KLi2BN2 (space group Pccn) | ML-HSE | electronic permittivity 3.18
Sr2GaNbO6 (space group I4/m), F on O's site, in the growth that favours it most | ML-r²SCAN with HSE06 band edges (remark: further charges may be stable) | formation energy with Fermi level in mid gap -0.05 eV
monoclinic Co5Ge (space group C2/m), (110) facet | ML-RPBE | work function 4.41 eV
monoclinic lead diselenite (space group P21/c) | ML-r²SCAN | mean electron mass 1.52 m_e
triclinic Na2Ni3O6 (space group P-1) | ML-r²SCAN | bulk modulus 110 GPa
Ga0.4375In0.5625As/Cd0.375Mg0.625S0.4375Se0.5625, coherently strained to (001)-oriented InP | ML-HSE06 + SOC (remark: this method failed a lab check) | electron barrier from the first layer into the second 0.65 eV
monoclinic AlBO15Ti2Zr4 (space group P21/m) | ML-r²SCAN | energy of formation -3.44 eV/atom
tetragonal AuMg4Sn3 (space group P4/mmm) | ML-r²SCAN | shear modulus 12.0 GPa